Surrogate-model predictions

| Crystal | System | Functional | Energy released by the reaction Pt_Si(-1) + Fe_i(+1) → Pt_Si–Fe_i(0) [eV] |
|---|---|---|---|
| 3C-SiC | Pt on the Si site paired with a Fe interstitial | ML-HSE06 | 1.75 |